crystal	symmetry	system	method	remark	result
PtPdSi2	Cmcm	-	ML-r²SCAN	-	resistivity times mean free path along best axis 14 ×10⁻¹⁶ Ω m²
Ba4ZnAu3	Im-3m, no. 229	-	ML-r²SCAN	-	cohesive energy 3.1 eV/atom
Fd-3m LaPt2(110) covered by P63/mcm Ti5Si3(0001)	-	-	ML-r2SCAN+rVV10	-	contact potential -0.1 eV
CrNbIrGa	F-43m	-	ML-r²SCAN	-	absorption of a small sphere in water (400 to 700 nm) 7.1 μm²/μm³
LuWBiO6	P21/c, no. 14	-	ML-r²SCAN	-	estimated least direct gap 3.0 eV
Sc4V2Te10AsSe4	I4/m, no. 87	-	ML-r²SCAN	-	mean sound speed 2.1 km/s
Na2ZnMnSe3S	Cm, no. 8	300 K	ML-r²SCAN	-	tunnelling percent of conductivity 12
InAg2AsO4	I-42m	-	ML-r²SCAN	-	r2SCAN gap without the coupling 0.3 eV
Zn3Ga2Si3	Cmcm, no. 63	-	ML-r²SCAN	-	density 4.9 g/cm³
TiSnSe4	P2/m, no. 10	-	ML-r2SCAN+rVV10	-	mean interband ε2 from 800 to 2500 nm 8
Fm-3m LiF(100) on F-43m TiNiSn(110)	-	-	ML-r2SCAN+rVV10 with HSE06 band edges	-	conduction offset (film less substrate) 5.0 eV
Co4NP3	Pm, no. 6	-	ML-r²SCAN	-	magnetisation 0.16 T
Sr2Ag3US6	C2/m, no. 12	-	ML-r2SCAN shifted to the HSE06 gap	-	refractive index at 589 nm 2.9
Ce3AuGeS7	P63	at 300 K	ML-r²SCAN	-	isochoric heat capacity 1.7 MJ/(m³ K)
Fm-3m NaCl(100) covered by R-3m RbSmSe2(10-14)	-	-	ML-r2SCAN+rVV10	-	interface dipole 0.3 eV
Y6CO3S2	C2/m	-	ML-r²SCAN	-	mean interband ε2 from 800 to 2500 nm 20
AgCuZnSiS4	I-4	-	ML-r2SCAN+rVV10	-	density 4.2 g/cm³
COI	P2/m, no. 10	-	ML-r2SCAN+rVV10	-	Debye temperature of the mean phonon frequency 922 K
TcGe3O8	P63mc	-	ML-r2SCAN+U	-	electron mass (in the ab plane) 5 m_e
Ti4BeB7	P6/mmm, no. 191	-	ML-r²SCAN	-	density 4.4 g/cm³
Sr7Ge2NbN9	P21/m, no. 11	neutral V_Ge center, μ_Ge at the Ge-rich limit	ML-r²SCAN	-	change of net moment 0.0 μB
Na2ZrBr4Cl2	C2/m, no. 12	-	ML-HSE	-	estimated least direct gap 3.9 eV
Ca6In2Sn5Pd10	Cmmm, no. 65	-	ML-r²SCAN	-	elastic constant (C33) 115 GPa
VCrO3	P-1, no. 2	-	ML-r2SCAN+U	-	vibrational free energy (1000 K) -159 meV/atom
Nb2AgGa	P4/mmm, no. 123	-	ML-r²SCAN	-	daylight through a 10 nm film 24 %
V5MoRu4	P4/mmm, no. 123	-	ML-r²SCAN	-	absorption of a small sphere in water (400 to 700 nm) 7.2 μm²/μm³
LaHf4Sc3Cu16	I4/mmm, no. 139	-	ML-r²SCAN	-	cohesive energy with spin-orbit coupling 4.5 eV/atom
Ga4PdO8	C2/m, no. 12	-	ML-r²SCAN	-	reflectance below the gap 0.14
Cs2Mg3IrF12	R-3m, no. 166	-	ML-r2SCAN+U	-	magnetisation 0.04 T
Ca2CrGa2FeO8	P21/c, no. 14	-	ML-r2SCAN+U	-	mean phonon frequency 358 cm-1
Zr7Cr2Co2	P-1, no. 2	-	ML-r²SCAN	-	spin polarisation of current 3 %
BPS4 (boron thiophosphate)	I222, no. 23	Si_B center, optimal growth conditions for forming the defect	ML-r2SCAN+rVV10 with HSE06 band edges	further charges may be stable	formation energy with Fermi level at valence band top (charge 0) 1.7 eV